Estimated by a model fitted to DFT

SiC (space group P63mc), In migration by the interstitial mechanism, 4H, charge +1 by estimated HSE06 → migration barrier 2.27 eV